Estimates, from a fitted model

For each compound: ML-estimated elastic constant C44 [GPa]; ML-estimated melting temperature [K]
Y3FeO6 is 63 2204
F3LiNi is 44.7 1261
Fm-3m AuEu is 23.8 1386
LiScF4 is 38.9 1102
Mo3Sb6.7Te0.3 is 68 1477
Cr0.3Ni0.7 is 142 1548
MoSn3 is 49.3 1239
Ta0.79W0.21 is 86 3027